| Formula | Functional | Remark | Conduction-band edge of β-Al0.25Ga1.75O3 above that of β-Al0.25In0.5Ga1.25O3 [eV] |
|---|---|---|---|
| β-Al0.25In0.5Ga1.25O3/β-(AlxGa1−x)2O3 (x = 0.125), strained to β-Ga2O3 (001) | an ML model of a dielectric-dependent hybrid+SOC | this method failed a lab check | 0.39 |